Please note that all values here are machine-learned estimates of the indicated method's results, not actual calculations or measurements. Some random noise has been added.

System: one Ag atom in an interstitial position held at the BiV cluster in elemental silicon (Si); functional: ML-predicted HSE06; trapping energy (energy released when the neutral cluster binds one more neutral interstitial): 3.4 eV.
For the Cl interstitial bound to the In2V complex in silicon-I, the trap binding energy (last interstitial only, all species neutral, positive if trapped) at the ML-predicted HSE06 level of theory is about 3.6 eV.
Turning to one vanadium atom in an interstitial position in the interfacial region of IrGa/silicon(110) (remark: an idealized interface), the ML-predicted r2SCAN dopant segregation energy (best interface site relative to the semiconductor interior, negative if the interface is preferred) amounts to about -1.70 eV.
Method: ML-predicted HSE06; property: binding energy of the complex (energy released on pairing) for neutral pair from neutral constituents; structure: the Pd<sub>Si</sub>–Li<sub>Si</sub> complex in diamond cubic silicon; value: about 1.8 eV.
The table lists the ML-predicted r2SCAN segregation energy (dopant energy at the best interface site minus that inside the semiconductor) for interstitial N sitting between the CuZn (relaxed from COD 9008814) film and the germanium(111) surface (remark: an idealized interface) as -1.2 eV.
The ML-predicted HSE06 value of the binding energy (positive if they attract) (between neutral defects) for Ta on Si's site next to interstitial Li in diamond cubic Si (Fd-3m) is about 0.9 eV.
The ML-predicted HSE06 data give the binding energy (positive if they attract) (between neutral defects) for Ni_{i}–Cl_{O} in wurtzite beryllium monoxide as 0.1 eV.
Note that the ML-predicted r2SCAN relaxed film-substrate work of separation for nickel monoaluminide (110) on N-terminated ditantalum nitride (-12-11) with F at a dose of 3.9e14 cm^-2 trapped beneath the film (remark: not checked against measurements) is 1.14 J/m2.
For vanadium on Ge's site next to interstitial Al in zinc-blende SiGe (F-43m, an ordered alloy), the binding energy (positive = bound) for neutral pair from neutral constituents at the ML-predicted HSE06 level of theory is 1.7 eV.
For a substitutional B atom at the interface that silicon(111) forms with Er5Si3 (remark: an idealized interface), the interfacial segregation energy (energy at the preferred interface site, taking the semiconductor interior as zero) at the ML-predicted r2SCAN level of theory is -0.6 eV.
Method: ML-predicted r²SCAN+rVV10; property: film-substrate work of separation (including relaxation, with the impurity remaining on the surface where it is more stable); structure: chromium(110) on lithium tantalate (10-10) with an amount of S equivalent to 0.50 ML trapped beneath the film (remark: this method failed a lab check: a work of adhesion's change between two substrates); value: 0.3 J/m2.
For a complex of one vacancy and two N on adjoining lattice sites in diamond cubic Si (Fd-3m) after capturing a single W interstitial, we find the ML-predicted HSE06 interstitial trapping energy (energy before capture minus energy after, neutral charge states throughout) to be about 2.6 eV.
This section concerns a Se–W defect pair (Se_O–W_i) in ceria (ceric oxide), whose binding energy (neutral pair from neutral constituents, positive if bound) in ML-predicted HSE06 is 0.1 eV.
For the interstitial detachment energy (cost of moving the added interstitial far from the cluster, all species neutral) of the complex formed when an extra Ni atom between lattice sites joins the InV complex in diamond-cubic germanium, ML-predicted HSE06 yields 2.9 eV.
For Bi on Se's site next to Pt on Zn's site in zinc-blende ZnSe (F-43m), the binding energy E_b for neutral pair from neutral constituents (isolated defects minus complex) at the ML-predicted HSE06 level of theory is 2.42 eV.
When the tungsten–hydrogen complex (W_{i}–H_{Si}) in Si is treated with ML-predicted HSE06, the binding energy (positive if they attract) (between neutral defects) is about 2.78 eV.
Going by ML-predicted HSE06, the neutral-interstitial binding energy for the defect in diamond cubic Si (Fd3̄m, No. 227) made by adding the Sc_i defect to the vacancy-dopant cluster Te2V should be about 2.1 eV.
